Output of a DFT surrogate for possibly hypothetical materials:

[ML-r2SCAN+rVV10] Ag4Y3AsS8 (No. 166), temp. 300 K: κL (isotopically pure) = 0.70 W/(m K)